Estimated by a model fitted to DFT

Calculations on Pna21 CdP2(110) on Pnna BiTaO4(010) with surrogate r²SCAN+rVV10 yield a work of separation (WoS) of 0.77 J m-2.

With surrogate r²SCAN+rVV10, we obtain for Fm3̄m KBr(110) covered by P6₃/mmc MoTe₂(0001) a work of separation (WoS) of 0.22 J m-2.

With surrogate r²SCAN+rVV10, we obtain for F-43m CdTe(111)B on P-31m SrSb2O6(11-20) a work of separation (WoS) of 0.56 J m-2.

With surrogate r²SCAN+rVV10, we obtain for the interface between Al(001) and Ga₂O₃(0001) (corundum type) (remark: this method failed a lab check: a work of adhesion's change between two substrates) an interfacial cleavage energy of 1.62 J m-2.

With surrogate r²SCAN+rVV10, we obtain for Fm3̄m Rb₂SnCl₆(110) covered by Pm3̄m CoGa(110) (remark: this method failed a lab check: work of separation) a work of separation (WoS) of 0.42 J m-2.

Calculations on Pm-3m CsPbBr3(100) on Pm-3m CsAu(110) with surrogate r²SCAN+rVV10 yield a work of separation (WoS) of 0.6 J m-2.

With surrogate r²SCAN+rVV10, we obtain for P6̄2m SrAs(101̄0) covered by Pm3̄m CsAu(110) a work of separation (WoS) of 0.71 J m-2.

With surrogate r²SCAN+rVV10, we obtain for C2/m CuAl(112̄) covered by Fd3̄m YIr₂(110) a work of separation (WoS) of 4.06 J m-2.

Calculations on Fm3̄m Rb₂TeCl₆(111) covered by P3̄m1 HfSe₂(0001) with surrogate r²SCAN+rVV10 yield a work of separation (WoS) of 0.23 J m-2.

Calculations on Pmn2₁ Cu₂MgSiS₄(010) covered by Pmn2₁ Cu₂HgSiS₄(010) with surrogate r²SCAN+rVV10 yield a work of separation (WoS) of 0.77 J m-2.

Calculations on I41/amd Mo2N(001) on Ima2 Sr2In2O5(100) with surrogate r²SCAN+rVV10 (remark: this method failed a lab check: work of separation) yield a work of separation (WoS) of 2.33 J m-2.

Calculations on R3̄m KSmS₂(101̄4) covered by Fm3̄m Ag(110) with surrogate r²SCAN+rVV10 (remark: this method failed a lab check: work of separation) yield a work of separation (WoS) of 0.91 J m-2.